# Learned estimates of DFT results for known or invented materials

ML-r2SCAN with HSE06's shift predicts that amorphous 73.4SiO2–24.1B2O3–2.5Al2O3 (mol%) (remark: a learned potential made the glass; this method failed a lab check) has an estimated optical band gap (Tauc) of 8.1 eV. ML-r2SCAN with HSE06's shift predicts that amorphous 64.8HfO2–23.5ZrO2–8.4Al2O3–3.4Sc2O3 (mol%) (remark: a learned potential made the glass; this method failed a lab check) has an estimated optical band gap (Tauc) of 5.4 eV. ML-r2SCAN with HSE06's shift predicts that a-Si0.54Ti0.34Ba0.12O1.367N0.342 (remark: a learned potential made the glass; this method failed a lab check) has an estimated optical band gap (Tauc) of 3.8 eV. ML-r2SCAN with HSE06's shift gives amorphous Al37W28Sn27In8 oxide (remark: a learned potential made the glass; this method failed a lab check) an estimated optical band gap (Tauc) of 4.0 eV.